Machine-learning estimates, not calculations

Calculations on the interface between Al (001) and VC (001) with estimated r2SCAN+rVV10 (remark: this method has passed no lab check, and failed one on pairs that react) yield a separation work of 1.8 J/m^2.

Calculations on hexagonal CrSb (101̄0) covered by cubic ScPd₃ (100) with estimated r2SCAN+rVV10 yield an ideal work of separation (W_sep) of 2.3 J/m^2.